Machine-learning estimates, not calculations

Formula & Theory & Remark & Work of separation [J/m²] \\
\hline
tetragonal CoSn$_{2}$(110)/tetragonal Sr$_{2}$TiO$_{4}$(001) stack & estimated r²SCAN+rVV10 & this method failed a lab check: work of separation & 0.81 \\
bct In(001)/WC-type ZrTe(10-10) stack & estimated r²SCAN+rVV10 & - & 0.62 \\